These calculated values have been blurred a little, so none is exact.

Approximate HSE06 hybrid DFT binding energy (positive if they attract) (Y_La(-1) + Y_La(0) → Y_La–Y_La(-1)) for Y on La's site next to Y on La's site in hexagonal La2O3 (P-3m1) (remark: a level of Y_La(-1) may be missing): 0.0 eV.
With the approximate HSE06 hybrid DFT functional, the binding energy (positive if they attract) (Fermi level at mid-gap) for the Ta_Zr–Y_Zr center in m-ZrO2 works out to 0.4 eV.
With the approximate HSE06 hybrid DFT functional, the binding energy (positive if they attract) (Cu_Ga(0) + In_Ga(0) → Cu_Ga–In_Ga(0)) for the Cu_Ga–In_Ga center in GaAs works out to about 0.12 eV.
[approximate HSE06 hybrid DFT] The binding energy (positive if they attract) (Be_Ga(-1) + v_In(-1) → Be_Ga–v_In(-2)) for the Be_Ga–V_In center in CuAu-I ordered InGaAs2 (chemically ordered alloy) (remark: Be_Ga–v_In can rearrange into a lower defect; v_In can rearrange into a lower defect) is about -0.23 eV.
Checked the approximate HSE06 hybrid DFT binding energy (positive if they attract) (Fermi level at the host's own trapped hole's level) for the F_O–Hf_In center in c-In2O3 and got -1.1 eV.
Going by approximate r2SCAN meta-GGA, the binding energy (positive if they attract) (Be_Al(0) + C_N(0) → Be_Al–C_N(0)) for the Be_Al–C_N center in AlN should be 0.88 eV.
As for the C_N–Sc_Al center in AlN (remark: C_N–Sc_Al(+4) may not be converged; C_N(+4) may not be converged), the binding energy (positive if they attract) (C_N(+4) + Sc_Al(0) → C_N–Sc_Al(+4)) with approximate r2SCAN meta-GGA comes out at 0.82 eV.
In the approximate HSE06 hybrid DFT description of the La_Zr–N_O center in zircon (ZrSiO4) (remark: La_Zr–N_O(+5) may not be converged; the host may rearrange around La_Zr–N_O(+5); N_O(+5) can rearrange into a lower defect; N_O(+5) may not be converged; the host may rearrange around N_O(+5)), the binding energy (positive if they attract) (La_Zr(0) + N_O(+5) → La_Zr–N_O(+5)) is 0.98 eV.
For reference, the approximate HSE06 hybrid DFT binding energy (positive if they attract) (H_i(+1) + H_i(+1) → H_i–H_i(+2)) for the H_i–H_i center in tetragonal SrTiO3 (remark: sensitive to the host's soft mode; the perfect host can distort, which the reference lacks) is about -0.24 eV.
In the approximate r2SCAN meta-GGA description of C on O's site next to a vacancy of O in HfZrO4 (Pc, an ordered alloy), the binding energy (positive if they attract) (C_O(+1) + v_O(+2) → C_O–v_O(+3)) is about 0.69 eV.
We report the approximate r2SCAN meta-GGA binding energy (positive if they attract) (Sc_Hf(-1) + Si_Hf(-1) → Sc_Hf–Si_Hf(-2)) for the Sc_Hf–Si_Hf center in HfZrO4 (Pc, monoclinic, chemically ordered alloy) (remark: some electrons of Sc_Hf–Si_Hf(-2) may be the host's own) as 0.09 eV.
For a system consisting of Mg on Al's site next to Mg on Al's site in rhombohedral LaAlO3 (R-3c) (remark: the host may rearrange around Mg_Al–Mg_Al(+1)), the approximate PBE0 binding energy (positive if they attract) (Mg_Al(0) + Mg_Al(+1) → Mg_Al–Mg_Al(+1)) is about 0.83 eV.
In the case of the As_Si–Pt_Si center in Si, the binding energy (positive if they attract) (As_Si(+1) + Pt_Si(0) → As_Si–Pt_Si(+1)) from approximate r2SCAN meta-GGA is 0.28 eV.
Entry for the V_O–H_i center in monoclinic Ga2O3 (remark: the atom fills the vacancy): approximate HSE06 hybrid DFT binding energy (positive if they attract) (Fermi level at the conduction band's bottom) = 0.7 eV.
